Surrogate-model predictions

the AlN(11-20) [P6$_{3}$mc]/BaSb$_{2}$O$_{6}$(10-11) [P-31m] interface was studied in ML-r2SCAN+rVV10, where its work of separation equals 2.2 J/m^2.